Estimated by a model fitted to DFT

- polar orthorhombic HfO2 (Pca2_1), S-Cu pair (S_O–Cu_i): ML-estimated hybrid DFT (HSE06) binding energy ((S_O–Cu_i)^•••••• formed from S_O^•••• + Cu_i^••, energy released on pairing) -1.18 eV
- wurtzite GaN, Cd-Ni pair (Cd_Ga–Ni_i): ML-predicted hybrid DFT (HSE06) binding energy ((Cd_Ga–Ni_i)^× formed from Cd_Ga′ + Ni_i^•, energy released on pairing) 0.85 eV
- α-quartz GeO2, Al-Fe pair (Al_Ge–Fe_Ge): ML-estimated hybrid DFT (HSE06) binding energy ((Al_Ge–Fe_Ge)^× formed from Al_Ge^× + Fe_Ge^×, energy released on pairing) 0.86 eV
- cubic ZnSe, Al-Ni pair (Al_Zn–Ni_i): estimated hybrid DFT (HSE06) binding energy ((Al_Zn–Ni_i)^• formed from Al_Zn^• + Ni_i^×, energy released on pairing) 0.1 eV